Machine-learning estimates, not calculations

{"compound": "wurtzite AlN", "space_group": "P63mc", "system": "Ca on Al's site next to Fe on Al's site", "method": "ML-predicted HSE06", "binding energy for all-neutral constituents [eV]": 0.44}
{"compound": "4H-SiC", "system": "substitutional H on the Si site in the first coordination shell of one S atom in place of a host Si atom", "method": "ML-predicted HSE06", "Fermi-level-dependent binding energy at the conduction band's bottom [eV]": 1.28}
{"compound": "α-Al2O3", "system": "Cl on O's site next to S on O's site", "method": "surrogate HSE06", "binding energy (positive if they attract) (Cl_O(+1) + S_O(+4) → Cl_O–S_O(+5)) [eV]": -0.69}
{"compound": "BN", "space_group": "F-43m", "system": "nearest-neighbour configuration of Lu at a site normally held by B and Zn occupying one B site", "method": "ML-predicted HSE06", "binding energy for all-neutral constituents [eV]": 0.65}
{"compound": "β-Ga2O3", "space_group": "C2/m", "system": "defect pair of substitutional Ti on the Ga site and an interstitial vanadium atom", "method": "ML-DFT-HSE06", "E_bind for neutral defects (positive if bound) [eV]": 0.27}
{"compound": "beta-Si3N4", "space_group": "P63/m", "system": "Mg at a Si site paired with substitutional S on the N sublattice", "method": "ML-HSE06", "Fermi-level-dependent binding energy at the conduction band's bottom [eV]": -0.85}
{"compound": "α-quartz SiO2", "system": "one B atom in place of a host Si atom in the first coordination shell of a single As atom replacing Si", "method": "ML-predicted HSE06", "charge-conserving binding energy for As_Si(+1) + B_Si(-1) → As_Si–B_Si(0) [eV]": 1.44}
{"compound": "monoclinic ZrO2", "system": "complex of a P_Zr substitution and sulfur in place of one oxygen atom", "method": "estimated HSE06", "pair binding energy at total charge +5 [eV]": 1.6}
{"compound": "polar orthorhombic HfO2", "system": "Se_O-Y_Hf complex", "method": "ML-HSE06", "binding energy associated with Se_O(0) + Y_Hf(-1) → Se_O–Y_Hf(-1) [eV]": 0.09}
{"compound": "2H-WS2", "space_group": "P63/mmc", "system": "complex of Ni in place of one W atom and a H_i interstitial", "method": "estimated HSE06", "binding energy for Ni_W(-1) + H_i(+1) → Ni_W–H_i(0) [eV]": 1.07}
{"compound": "diamond cubic Si", "system": "Ag-on-Si substitution next to an extra Li atom between lattice sites", "method": "ML-HSE06", "stabilization energy of the pair in Ag_Si(-2) + Li_i(+1) + e⁻ → Ag_Si–Li_i(-2) [eV]": 1.22}
{"compound": "wurtzite GaN", "system": "In on Ga's site next to Re on Ga's site", "method": "ML-predicted HSE06", "equilibrium binding energy at the valence band's top [eV]": -0.06}
{"compound": "bixbyite In2O3", "system": "complex of the C_i defect and the Ca-on-In substitution at nearest-neighbour separation", "method": "surrogate HSE06", "complex binding energy with E_F at the host's own trapped hole's level [eV]": 1.85}
{"compound": "wurtzite ZnO", "system": "Cr atom at an interstitial site next to a Zn atom at an interstitial site", "method": "estimated HSE06", "equilibrium binding energy at the conduction band's bottom [eV]": 0.83}